ML-PBEsol predicts that hexagonal barium iron nitride Ba3FeN3 (P63/m) has a bulk resistivity at room temperature of 176 μΩ cm.
ML-r²SCAN predicts that Al3CoBi2Rh3 (P4/mmm) has a bulk resistivity at room temperature of 21.3 μΩ cm.
ML-PBEsol predicts that cubic Ru3PdIn4 intermetallic (Im-3m) has a bulk resistivity at room temperature of 7.2 μΩ cm.
ML-r²SCAN gives Ba16As3Pt2Rh3 (R-3m) a bulk resistivity at room temperature of 90 μΩ cm.
ML-PBEsol + SOC predicts that cubic Ni3Fe2SbSe5 (P213) has a bulk resistivity at room temperature of 102 μΩ cm.
ML-r²SCAN gives orthorhombic Au10Ag5Ni4Zn5La12 (Fddd) a bulk resistivity at room temperature of 102 μΩ cm.
ML-r²SCAN predicts that orthorhombic SrMgCo intermetallic (Pnma) has a bulk resistivity at room temperature of 59 μΩ cm.
ML-r²SCAN gives orthorhombic La9Zn25Au6 intermetallic (Cmcm) a bulk resistivity at room temperature of 116 μΩ cm.
ML-PBEsol + SOC predicts that cubic cobalt palladium oxide Co2PdO4 (Fd-3m) has a bulk resistivity at room temperature of 44.1 μΩ cm.
ML-r²SCAN gives tetragonal Au10Al6Pr3Yb2Ca4 (P4/nmm) a bulk resistivity at room temperature of 60 μΩ cm.
ML-r²SCAN predicts that tetragonal Ni2YSi2C (I4/mmm) has a bulk resistivity at room temperature of 29.3 μΩ cm.
ML-r²SCAN predicts that orthorhombic ordered Hf0.5Zr0.5Co (Amm2) has a bulk resistivity at room temperature of 38.0 μΩ cm.
ML-PBEsol predicts that cubic copper mercury sulfide CuHg4S8 (F-43m) has a bulk resistivity at room temperature of 105 μΩ cm.
ML-r²SCAN predicts that tetragonal Ac2Ag3Zn5 intermetallic (P4mm) has a bulk resistivity at room temperature of 42.0 μΩ cm.
ML-r²SCAN gives tetragonal Pt3RhZn4 intermetallic (P4/mmm) a bulk resistivity at room temperature of 4.23 μΩ cm.
ML-PBEsol + SOC gives tetragonal lanthanum copper antimonide LaCuSb2 (P4/nmm) a bulk resistivity at room temperature of 29.3 μΩ cm.
ML-r²SCAN gives VMn3Ni12 (P4/mmm) a bulk resistivity at room temperature of 16.3 μΩ cm.
ML-r²SCAN predicts that tetragonal gold germanide Au4Ge3 (I4/mmm) has a bulk resistivity at room temperature of 24.9 μΩ cm.
ML-r²SCAN predicts that tetragonal Ba2MgCu2 intermetallic (P4/mbm) has a bulk resistivity at room temperature of 60 μΩ cm.
ML-PBEsol + SOC gives hexagonal Zr5ZnPt3 intermetallic (P63/mcm) a bulk resistivity at room temperature of 123 μΩ cm.
ML-r²SCAN gives orthorhombic lanthanum aluminum ruthenium nitride La9Al3Ru2N16 (Pmm2) a bulk resistivity at room temperature of 145 μΩ cm.
ML-r²SCAN predicts that hexagonal Ba3Sc3Si4Ni9 (P63) has a bulk resistivity at room temperature of 64 μΩ cm.
ML-r²SCAN predicts that Ca2Ni7Al3 (P2/m) has a bulk resistivity at room temperature of 16.8 μΩ cm.
ML-r²SCAN predicts that tetragonal iron cobalt boride FeCo4B3 (I4/mcm) has a bulk resistivity at room temperature of 29.7 μΩ cm.
ML-r²SCAN gives Mo2Sb3 (C2/m) a bulk resistivity at room temperature of 135 μΩ cm.
ML-r²SCAN gives CaNi2Al3 (P6/mmm) a bulk resistivity at room temperature of 14.2 μΩ cm.
ML-r²SCAN predicts that Ti3ZnN (Cmcm) has a bulk resistivity at room temperature of 45.2 μΩ cm.
ML-r²SCAN predicts that monoclinic Lu3Al3In2Po2Rh3 (Pm) has a bulk resistivity at room temperature of 41.8 μΩ cm.
ML-r²SCAN predicts that cubic scandium iridium germanide Sc4Ir7Ge6 (Im-3m) has a bulk resistivity at room temperature of 51 μΩ cm.
ML-r²SCAN gives orthorhombic Tm3Rh3Ga8 intermetallic (Immm) a bulk resistivity at room temperature of 61 μΩ cm.
ML-r²SCAN gives VRuPd (Cmc21) a bulk resistivity at room temperature of 33.4 μΩ cm.
ML-r²SCAN predicts that orthorhombic Ba2LaCuPd4 intermetallic (Amm2) has a bulk resistivity at room temperature of 32.1 μΩ cm.